## Ba5Bi3O in I4/mcm, Bi vacancy
ML-HSE06 results
remark: further charges may be stable
(+/0) charge transition level above the VBM: 0.5 eV

## ZnMoTeO₆ in P2₁2₁2, arsenic-for-oxygen substitution (As_{O})
ML-r²SCAN+rVV10 with HSE06 band edges results
remark: further charges may be stable
(+/0) charge transition level above the VBM: 2.4 eV